ML estimates (not calculations).

ML-DFT-HSE06 predicts that NiBaTi2O6 (space group Amm2) has a ΔHf of -2.85 eV atom⁻¹.